Formula & Functional & Remark & Predicted optical band gap E$_g$ from the Tauc plot [eV] \\
\hline
melt-quenched amorphous Sb$_8$Te$_{47}$Se$_{45}$ & ML-r²SCAN with HSE06's shift & a learned potential made the glass; this method failed a lab check & 0.70 \\
amorphous Ta50Hf46Ba4 oxide & ML-r²SCAN with HSE06's shift & a learned potential made the glass; this method failed a lab check & 4.85 \\
melt-quenched amorphous 94.7HfO$_2$–5.3Lu$_2$O$_3$ (mol%) & ML-r²SCAN with HSE06's shift & a learned potential made the glass; this method failed a lab check & 5.48 \\
melt-quenched amorphous 71.8SiO$_2$–19.2B$_2$O$_3$–9La$_2$O$_3$ (mol%) & ML-r²SCAN with HSE06's shift & a learned potential made the glass; this method failed a lab check & 6.69 \\
melt-quenched amorphous 71TiO$_2$–29CaO (mol%) & ML-r²SCAN with HSE06's shift & a learned potential made the glass; this method failed a lab check & 4.28 \\
melt-quenched amorphous Si$_{35}$Ge$_5$In$_{60}$ & ML-r²SCAN with HSE06's shift & a learned potential made the glass; this method failed a lab check & 0.60 \\
melt-quenched amorphous Hf$_{0.8}$Si$_{0.2}$O$_{1.381}$N$_{0.413}$ & ML-r²SCAN with HSE06's shift & a learned potential made the glass; this method failed a lab check & 4.09 \\
melt-quenched amorphous 55.7SnO$_2$–30.7SiO$_2$–13.6In$_2$O$_3$ (mol%) & ML-r²SCAN with HSE06's shift & a learned potential made the glass; this method failed a lab check & 2.86 \\
melt-quenched amorphous Ge$_{24}$Se$_{32}$Te$_{28}$In$_{16}$ & ML-r²SCAN with HSE06's shift & a learned potential made the glass; this method failed a lab check & 0.84 \\
melt-quenched amorphous La$_{0.39}$Hf$_{0.33}$Zr$_{0.28}$O$_{0.372}$N$_{0.956}$ & ML-r²SCAN with HSE06's shift & a learned potential made the glass; this method failed a lab check & 2.80 \\
melt-quenched amorphous 93MgO–4.3P$_2$O$_5$–2.7Al$_2$O$_3$ (mol%) & ML-r²SCAN with HSE06's shift & a learned potential made the glass; this method failed a lab check & 4.58 \\
melt-quenched amorphous Ge$_{36}$S$_{38}$Te$_{16}$Se$_{10}$ & ML-r²SCAN with HSE06's shift & a learned potential made the glass; this method failed a lab check & 1.17 \\